Q: What does an ML model of a learned potential give for Te-Ga-Ge glass (21 at.% Ga and 11 at.% Ge, balance Te)?
A: The mass per unit volume is 5.27 g/cm^3.

Task: estimate the ML-DFT (r2SCAN) result for Be<sub>5</sub>As<sub>2</sub>O<sub>2</sub> [No. 123].
Answer: low-frequency dielectric constant 17.6

Task: estimate the ML-r2SCAN+rVV10 result for Ge<sub>2</sub>H<sub>5</sub>CuO<sub>4</sub>P [No. 14].
Answer: predicted VBM–CBM gap 2.13 eV

Q: What does ML-r2SCAN+rVV10 give for Pt7Hf6SnS28 [R-3] (remark: without LO-TO splitting)?
A: The highest phonon wavenumber at q = 0 (without LO–TO splitting) is 375 1/cm.